Approximate values from a learned model for materials that may not exist (not simulated directly)

ML-DFT-r2SCAN run on Ce2Mg7OsAu8Sn9 (Imm2), (010) slab finished: Ead of H using r²SCAN = -0.33 eV
ML-r²SCAN+rVV10 run on amorphous B31.2Sr11.2Si4.2O27.2N26.2 (remark: a learned potential made the glass) finished: formation energy = -1.93 eV atom⁻¹
ML-DFT-r2SCAN run on HoPtGa (Pnma), (100) slab finished: electron work function = 2.79 eV
ML-r²SCAN+rVV10 run on Si14H14N4O4 (P-1) finished: CBM effective mass = 1.68 mₑ
ML-DFT-HSE06 run on ScSb2Se4F (C2/m), (131) slab, from the bulk band edges finished: ionization potential (IP) = 5.55 eV
ML-DFT-r2SCAN run on Li4In3RhO8 (R-3m) finished: enthalpy of formation = -1.81 eV atom⁻¹
ML-r²SCAN+rVV10 with HSE06 band edges run on Pnma LaYO3(110) on Fd-3m Si(111) finished: VBO (LaYO3 − Si) = -3.07 eV
ML-HSE06 + SOC run on In0.1875Ga0.8125As0.6875Sb0.3125/InAs on InP(110) (remark: this method failed a lab check) finished: CBO (InAs − In0.1875Ga0.8125As0.6875Sb0.3125) = -0.31 eV
ML-r²SCAN with hybrid band edges run on P0.6Al0.4O2.1 in contact with AlGaAs2 (remark: a learned potential made the glass; this method failed a lab check) finished: conduction-band offset ΔEc (barrier for electrons) = 2.93 eV
ML-DFT-r2SCAN run on LiTmRu2O8 (P2/c), (100) slab (remark: 4f levels left out) finished: ionization potential (IP) = 6.26 eV
ML-DFT-r2SCAN run on Mn in Ir at 650 K finished: free energy of solute segregation to grain boundaries = -0.15 eV
ML-r²SCAN+rVV10 run on Rb2TaAg2SbO7 (R-3m) finished: shear modulus G = 51 GPa
ML-DFT-r2SCAN run on Mg2Pt9 (C2/m) finished: enthalpy of formation = -0.44 eV atom⁻¹
ML-DFT-r2SCAN run on InGa2N3 (Cmc21), at 300 K finished: lattice thermal conductivity κl in the absence of isotopic disorder = 73 W/m·K
ML-DFT-r2SCAN run on O in Ag at 900 K finished: free energy of solute segregation to grain boundaries = -0.32 eV
ML-DFT-r2SCAN run on largely disordered Zr3Zn on amorphous ZrO2 (remark: a learned potential made the glass; this method failed a lab check) finished: effective workfunction Φ_eff = 3.65 eV